{"formula": "Y₂Bi₂S", "sg": "P4/nmm, tetragonal", "xc": "ML-r²SCAN", "bulk modulus [GPa]": 64}
{"formula": "BaAgScS₃", "sg": "P2₁/m, monoclinic", "xc": "ML-r²SCAN", "bulk modulus [GPa]": 56}
{"formula": "La₇Mo₇O₃₀", "sg": "P1̄, triclinic", "xc": "ML-r²SCAN+U", "bulk modulus [GPa]": 103}
{"formula": "Sr₂Zn₃CuSb₂Au", "sg": "Cm, monoclinic", "xc": "ML-r²SCAN+rVV10", "bulk modulus [GPa]": 61}
{"formula": "Ti4ReSi10", "sg": "I4/mmm", "xc": "ML-r²SCAN", "bulk modulus [GPa]": 162}
{"formula": "Na6Cu6Hf4Ti3S18", "sg": "P-1", "xc": "ML-r²SCAN", "bulk modulus [GPa]": 57}
{"formula": "Sc₄Zn₅Ga₂Fe₂Au₈", "sg": "P2₁/m, monoclinic", "xc": "ML-r²SCAN", "bulk modulus [GPa]": 114}
{"formula": "Y2TiNi12Bi3", "sg": "P3", "xc": "ML-r²SCAN", "bulk modulus [GPa]": 104}
{"formula": "Zn2Ir3AuGe4", "sg": "P-4m2", "xc": "ML-r²SCAN", "bulk modulus [GPa]": 157}
{"formula": "Ba₃ZrO₅", "sg": "I4/mcm, tetragonal", "xc": "ML-r²SCAN+rVV10", "bulk modulus [GPa]": 72}
{"formula": "HfGeAs", "sg": "Pnma, orthorhombic", "xc": "ML-r²SCAN", "bulk modulus [GPa]": 120}
{"formula": "Y₃Ga₂In₇", "sg": "Cmmm, orthorhombic", "xc": "ML-r²SCAN", "bulk modulus [GPa]": 63}